Estimated by a model fitted to DFT

According to ML-estimated HSE, a Si_{N}-H_{i} pair in gallium mononitride (GaN) (remark: shallow levels aren't counted) has a (2+/+) CTL above the VBM of 0.61 eV.